Approximate values: calculated results with some random noise added.

The table lists the approximate HSE binding energy of the complex (neutral pair from neutral constituents, isolated defects minus complex) for the Al_Si-V_C complex in 4H-carborundum (P6₃mc, hexagonal) as 3.17 eV.
In this work, the binding energy of the complex (neutral pair from neutral constituents, isolated defects minus complex) for Si on In's site next to Si on In's site in CuAu-I ordered InGaAs2 (P-4m2, an ordered alloy) at the approximate HSE level is about -0.52 eV.
Estimated binding energy of the complex (neutral pair from neutral constituents, isolated defects minus complex) for the La_Al-Oᵢ complex in corundum (aluminum(III) oxide) (approximate HSE): about 0.55 eV.
We report the approximate HSE binding energy of the complex (neutral pair from neutral constituents, isolated defects minus complex) for the Al_Zr-F_O complex in m-zirconium(IV) oxide as about 4.86 eV.
For reference, the approximate HSE binding energy of the complex (neutral pair from neutral constituents, isolated defects minus complex) for the N_B-N_B complex in h-boron nitride is 0.05 eV.
System: Na on Cu's site next to Zn on Cu's site in Cu2O (Pn-3m); functional: approximate HSE; binding energy of the complex (neutral pair from neutral constituents, isolated defects minus complex): about -0.22 eV.
What does approximate HSE give for the binding energy of the complex (neutral pair from neutral constituents, isolated defects minus complex) of Hf on Al's site next to a vacancy of Al in alpha-Al2O3 (R-3c) (remark: v_Al can rearrange into a lower defect)? about 6.7 eV.
